Learned estimates of DFT results for possibly hypothetical materials:

## In0.3125Al0.6875P/Zn0.8125Mg0.1875S0.25Se0.75 interface (substrate: In0.125Al0.875As(110))
ML-HSE06 with spin–orbit coupling results
remark: this method failed a lab check
conduction band offset of Zn0.8125Mg0.1875S0.25Se0.75 with respect to In0.3125Al0.6875P: -0.13 eV

## AlAs0.1875Sb0.8125/AlSb interface (substrate: Ge(110))
ML-HSE06 with spin–orbit coupling results
remark: this method failed a lab check
conduction band offset of AlSb with respect to AlAs0.1875Sb0.8125: 0.01 eV

## Ge/Si0.15625Ge0.84375 interface (substrate: GaAs(001))
ML-HSE06 with spin–orbit coupling results
remark: this method failed a lab check
conduction band offset of Si0.15625Ge0.84375 with respect to Ge: 0.03 eV

## In0.5Al0.5As/GaAs interface (substrate: InP(001))
ML-HSE06 with spin–orbit coupling results
remark: this method failed a lab check
conduction band offset of GaAs with respect to In0.5Al0.5As: -0.29 eV

## Hg0.625Zn0.375S/In0.25Ga0.75As interface (substrate: AlAs(110))
ML-HSE06 with spin–orbit coupling results
remark: this method failed a lab check
conduction band offset of In0.25Ga0.75As with respect to Hg0.625Zn0.375S: 0.67 eV

## Al0.75Ga0.25As0.25Sb0.75/InP0.4375Sb0.5625 interface (substrate: GaSb(001))
ML-HSE06 with spin–orbit coupling results
remark: this method failed a lab check
conduction band offset of InP0.4375Sb0.5625 with respect to Al0.75Ga0.25As0.25Sb0.75: -0.77 eV

## Hg0.375Cd0.625S0.5625Te0.4375/Hg0.4375Mg0.5625S0.1875Se0.8125 on InP(001)
ML-HSE06 with spin–orbit coupling results
remark: this method failed a lab check
conduction band offset of Hg0.4375Mg0.5625S0.1875Se0.8125 with respect to Hg0.375Cd0.625S0.5625Te0.4375: 0.27 eV

## In0.3125Ga0.6875As/InP on In0.375Al0.625As(001)
ML-HSE06 with spin–orbit coupling results
remark: this method failed a lab check
conduction band offset of InP with respect to In0.3125Ga0.6875As: 0.25 eV

## AlAs/In0.125Al0.875As0.1875Sb0.8125 interface (substrate: GaSb(001))
ML-HSE06 with spin–orbit coupling results
remark: this method failed a lab check
conduction band offset of In0.125Al0.875As0.1875Sb0.8125 with respect to AlAs: 0.62 eV

## AlAs/In0.5Al0.5As0.625Sb0.375 interface (substrate: GaAs(001))
ML-HSE06 with spin–orbit coupling results
remark: this method failed a lab check
conduction band offset of In0.5Al0.5As0.625Sb0.375 with respect to AlAs: -0.03 eV

## GaAs0.9375Sb0.0625/InP interface (substrate: GaAs0.25P0.75(110))
ML-HSE06 with spin–orbit coupling results
remark: this method failed a lab check
conduction band offset of InP with respect to GaAs0.9375Sb0.0625: -0.35 eV

## Ge0.875Sn0.125/Hg0.375Zn0.4375Cd0.1875S interface (substrate: Ge0.9Sn0.1(110))
ML-HSE06 with spin–orbit coupling results
remark: this method failed a lab check
conduction band offset of Hg0.375Zn0.4375Cd0.1875S with respect to Ge0.875Sn0.125: -0.36 eV

## CdS/Cd0.5Mg0.5S0.3125Se0.6875 on AlP0.75Sb0.25(001)
ML-HSE06 with spin–orbit coupling results
remark: this method failed a lab check
conduction band offset of Cd0.5Mg0.5S0.3125Se0.6875 with respect to CdS: 0.56 eV

## In0.1875Al0.8125As0.0625Sb0.9375/In0.4375Al0.5625Sb interface (substrate: InP0.75Sb0.25(001))
ML-HSE06 with spin–orbit coupling results
remark: this method failed a lab check
conduction band offset of In0.4375Al0.5625Sb with respect to In0.1875Al0.8125As0.0625Sb0.9375: -0.06 eV

## MgS0.3125Te0.6875/In0.9375Ga0.0625As interface (substrate: InP(001))
ML-HSE06 with spin–orbit coupling results
remark: this method failed a lab check
conduction band offset of In0.9375Ga0.0625As with respect to MgS0.3125Te0.6875: -1.43 eV

## In0.6875Al0.3125As0.6875Sb0.3125/GaSb interface (substrate: InP(001))
ML-HSE06 with spin–orbit coupling results
remark: this method failed a lab check
conduction band offset of GaSb with respect to In0.6875Al0.3125As0.6875Sb0.3125: 0.52 eV

## GaAs0.125Sb0.875/In0.75Al0.25As on AlP(001)
ML-HSE06 with spin–orbit coupling results
remark: this method failed a lab check
conduction band offset of In0.75Al0.25As with respect to GaAs0.125Sb0.875: -0.27 eV

## GaN/In0.25Al0.375Ga0.375N interface (substrate: ZnO(0001))
ML-HSE06 with spin–orbit coupling results
remark: this method failed a lab check
conduction band offset of In0.25Al0.375Ga0.375N with respect to GaN: -0.18 eV

## Al0.0625Ga0.9375N/In0.0625Ga0.9375N interface (substrate: Al0.75Ga0.25N(10−10))
ML-HSE06 with spin–orbit coupling results
remark: this method failed a lab check
conduction band offset of In0.0625Ga0.9375N with respect to Al0.0625Ga0.9375N: -0.25 eV

## In0.25Al0.75As0.5625P0.4375/AlAs interface (substrate: InP(001))
ML-HSE06 with spin–orbit coupling results
remark: this method failed a lab check
conduction band offset of AlAs with respect to In0.25Al0.75As0.5625P0.4375: 0.01 eV

## Ge0.875Sn0.125/GaAs0.6875P0.3125 interface (substrate: GaP(001))
ML-HSE06 with spin–orbit coupling results
remark: this method failed a lab check
conduction band offset of GaAs0.6875P0.3125 with respect to Ge0.875Sn0.125: 0.50 eV

## Al0.875Ga0.125As/Al0.0625Ga0.9375As on GaAs(001)
ML-HSE06 with spin–orbit coupling results
remark: this method failed a lab check
conduction band offset of Al0.0625Ga0.9375As with respect to Al0.875Ga0.125As: -0.12 eV

## Al0.375Ga0.625As0.875P0.125/In0.0625Al0.6875Ga0.25As0.0625P0.75Sb0.1875 on Si0.25Ge0.75(001)
ML-HSE06 with spin–orbit coupling results
remark: this method failed a lab check
conduction band offset of In0.0625Al0.6875Ga0.25As0.0625P0.75Sb0.1875 with respect to Al0.375Ga0.625As0.875P0.125: -0.32 eV

## Mg0.3125Zn0.6875O/AlN interface (substrate: GaN(0001))
ML-HSE06 with spin–orbit coupling results
remark: this method failed a lab check
conduction band offset of AlN with respect to Mg0.3125Zn0.6875O: 1.31 eV